Surrogate-model predictions

Task: estimate the estimated r2SCAN+rVV10 result for Nb2GaC(0001) (P63/mmc) on a BaMg2As2(10-11) (P-3m1) substrate (remark: this method failed a lab check: work of separation).
Answer: work of separation 1.82 J/m²

Task: estimate the estimated r2SCAN+rVV10 result for Fm-3m TiC(100) on Fmmm Cs2P3(111) (remark: this method failed a lab check: work of separation).
Answer: work of separation 0.47 J/m²

Q: What does estimated r2SCAN+rVV10 give for a Ce(001) coating on aluminium diboride-structured ScB2(10−11) (remark: this method has passed no lab check, and failed one on pairs that react)?
A: The work of separation is 2.49 J/m².

Q: What does estimated r2SCAN+rVV10 give for SrTl(110) (Pm-3m) on a GaAs(110) (F-43m) substrate (remark: this method failed a lab check: work of separation)?
A: The work of separation is 1.32 J/m².